Surrogate-model predictions

1. cubic Fe (110) on top of cubic TiN (100): surrogate r2SCAN+rVV10 work of separation W_sep 2.9 J/m^2
2. P-43m Cu3TaSe4(110) on F-43m GaP(110): surrogate r2SCAN+rVV10 work of separation W_sep 0.87 J/m^2